| formula | symmetry | method | bulk modulus [GPa] |
|---|---|---|---|
| PdPtSb4 | P2_1/c, no. 14 | ML-r²SCAN | 105 |
| BaAu4Bi2 | I4/mmm, no. 139 | ML-r2SCAN+rVV10 | 76 |
| Ba3Ca3AgBi | Pnnm, no. 58 | ML-r²SCAN | 17.7 |
| Sc4NiBiTe5Se2 | C2/m, no. 12 | ML-GGA-PBEsol | 51.3 |
| Ta2W2Re | I4/mmm, no. 139 | ML-GGA-PBEsol | 291 |
| ZrMgVRu3 | P63mc | ML-GGA-PBEsol | 196 |
| Th2NiAg3 | Pmm2, no. 25 | ML-r²SCAN | 93 |
| PrMg5 | P6/mmm | ML-r²SCAN | 40.5 |